Estimates only: a machine-learned model predicted what each named method would give, and no value below is a calculation or measurement. Some random noise has been added.

For the In (body-centred tetragonal)/SiGe(001) heterointerface hosting one lithium atom in an interstitial position (remark: an idealized interface), we find the ML-r²SCAN interface segregation energy to be about -0.69 eV.
Next is Ni₃Ge on Si(001) with substitutional antimony on the Si site at the interface (remark: an idealized interface), where ML-r²SCAN puts the segregation energy per atom (most stable interface position minus a position inside the semiconductor) at -0.8 eV.
Within the ML-r²SCAN approximation, the interfacial dopant segregation energy for an extra nitrogen atom between lattice sites at the interface between Ag and Si(110) (remark: an idealized interface) takes the value about -1.9 eV.
Note on the zinc interstitial at an interface site in the BaSi₆/Si(001) stack (remark: an idealized interface): segregation energy with ML-r²SCAN is -1.48 eV.
The segregation energy (minimum dopant energy over interface sites minus its energy within the semiconductor) that ML-r²SCAN assigns to a substitutional bismuth atom at the plane of contact between BaGe₆ and Si(001) (remark: an idealized interface) is -2.04 eV.
For the best-site segregation energy (interface minus semiconductor interior) of the As_Si substitutional defect at the interface between LaSe (relaxed from COD 1539378) and Si(111) (remark: an idealized interface), ML-r²SCAN yields -1.3 eV.
In this work, the dopant segregation energy (positive if the dopant prefers the semiconductor interior to every interface site) for substitutional magnesium at the Ge(110) face beneath a layer of Ru (remark: an idealized interface) at the ML-r²SCAN level is -2.2 eV.
The value we adopt for the ML-r²SCAN solute segregation energy (energy with the dopant at its preferred interface site less that with it in the semiconductor) of carbon substituting for Si at the SiGe(110) face beneath a layer of Gd (remark: an idealized interface) is -0.6 eV.
Question: For one tantalum atom in an interstitial position located at the Si(001)/amorphous Ga₀.₉Al₀.₁O₁.₅ boundary (remark: an idealized interface; a learned potential made the glass), what is the bulk-to-interface transfer energy (dopant energy at the best interface site minus that in the semiconductor) in ML-r²SCAN? Answer: -3.76 eV.
If ML-r²SCAN is used for a single palladium interstitial at the boundary between Ge(111) and a film of TiSi (remark: an idealized interface), the resulting segregation energy (final minus initial energy as the dopant leaves the semiconductor interior for the best interface site) is -1.5 eV.
Evaluating the interface segregation energy (referenced to the dopant inside the semiconductor, negative if the best interface site attracts it) for an interstitial aluminum atom at the TaB₂/Si(110) interface (remark: an idealized interface) with ML-r²SCAN gives -2.2 eV.
The table lists the ML-r²SCAN dopant segregation energy (best interface site relative to the semiconductor interior, negative if the interface is preferred) for the lithium interstitial located at the Si(001)/amorphous TiO₂ boundary (remark: an idealized interface; a learned potential made the glass) as about -1.5 eV.
